Approximate values from a learned model (not simulated directly)

Q: What does ML-r²SCAN give for HfZr₄MnIn₂ (Pm, #6)?
A: The incompressibility is 96 GPa.